These calculated values have been blurred a little, so none is exact

Crystal; Symmetry; Case; Method; Remark; Trap depth Ec − Et (+2/+4) [eV]
monoclinic HfO2; P21/c; S on O's site next to S on O's site; approximate HSE06; a level of S_O–S_O may be missing; 3.92